Read every value below as a machine-learned estimate of what the stated method would give, not as a calculation or measurement. Some random noise has been added.

What does ML-predicted r2SCAN give for the segregation energy (dopant energy at the best interface site minus that inside the semiconductor) of the antimony-on-Ge substitution at the boundary between Ge(100) and a film of Li (bcc) (remark: an idealized interface)? about -1.58 eV.
Question: For the Au<sub>3</sub>Cu/Si(100) interface with an extra nitrogen atom between lattice sites (remark: an idealized interface), what is the bulk-to-interface segregation energy in ML-predicted r2SCAN? Answer: -1.0 eV.
Method: ML-predicted r2SCAN; property: segregation energy (minimum dopant energy over interface sites minus its energy within the semiconductor); structure: a substitutional boron atom at the interface between Sc<sub>5</sub>Si<sub>3</sub> (Mn5Si3 type) and SiGe(100) (remark: an idealized interface); value: about -0.82 eV.
As for the magnesium-on-Si substitution at the buried interface of Hf<sub>5</sub>Ge<sub>3</sub>-covered Si(100) (remark: an idealized interface), the segregation energy with ML-predicted r2SCAN comes out at about -3.47 eV.
For boron on a host lattice site in the interfacial region of IrGe/Si(111) (remark: an idealized interface), the dopant segregation energy expected from ML-predicted r2SCAN is 0.0 eV.
Entry for Zr<sub>6</sub>FeAl<sub>2</sub> on Si(100) with indium substituting for Si at the interface (remark: an idealized interface): ML-predicted r2SCAN bulk-to-interface segregation energy = -1.5 eV.
System: an extra lithium atom between lattice sites at the Ge(111) face beneath a layer of TiAl<sub>3</sub> (D022) (remark: an idealized interface); functional: ML-predicted r2SCAN; segregation energy per atom (most stable interface position minus a position inside the semiconductor): -0.95 eV.
Based on ML-predicted r2SCAN, the dopant segregation energy for the Nb<sub>3</sub>Rh/Si(100) heterointerface hosting the B_i defect (remark: an idealized interface) is estimated at about -2.13 eV.
According to ML-predicted r2SCAN, the segregation energy per atom (most stable interface position minus a position inside the semiconductor) for the Mn_i defect in the interfacial region of Ti<sub>2</sub>AlC/Ge(100) (remark: an idealized interface) equals about -3.3 eV.
Next is interstitial tungsten located at the Si(100)/Hf<sub>3</sub>Ge<sub>2</sub> boundary (remark: an idealized interface), where ML-predicted r2SCAN puts the interface segregation energy (referenced to the dopant inside the semiconductor, negative if the best interface site attracts it) at about -3.59 eV.
For a system consisting of the carbon-on-Si substitution placed at the ScP (relaxed from COD 2310238)-on-Si(100) interface (remark: an idealized interface), the ML-predicted r2SCAN bulk-to-interface segregation energy is 0.5 eV.
For reference, the ML-predicted r2SCAN dopant segregation energy for substitutional zinc on the Si site at the Si(100) face beneath a layer of Ca (remark: an idealized interface) is about -2.4 eV.
The table lists the ML-predicted r2SCAN segregation energy per dopant atom for an interstitial molybdenum atom at the junction of Zr<sub>5</sub>Ge<sub>3</sub> and Si(110) (remark: an idealized interface) as about -3.01 eV.
The ML-predicted r2SCAN segregation energy (minimum dopant energy over interface sites minus its energy within the semiconductor) for the Zn_i defect at the junction of HfNi<sub>2</sub>Si<sub>2</sub> (relaxed from COD 1539240) and Si(111) (remark: an idealized interface) is about -2.14 eV.
